Surrogate-model predictions

* PtSn₂(110) on top of CaH₂(100): estimated r²SCAN+rVV10 (remark: this method failed a lab check: work of separation) work of separation 0.87 J m-2
* Rh(111) on top of ZrSe₂(0001): estimated r²SCAN+rVV10 (remark: this method failed a lab check: work of separation) work of separation 1.49 J m-2
* RbErS₂(0001) on top of Ge(111): estimated r²SCAN+rVV10 work of separation 0.35 J m-2
* P-6m2 LiPd(0001) on Fm-3m CaF2(111): estimated r²SCAN+rVV10 (remark: this method failed a lab check: work of separation) work of separation 0.65 J m-2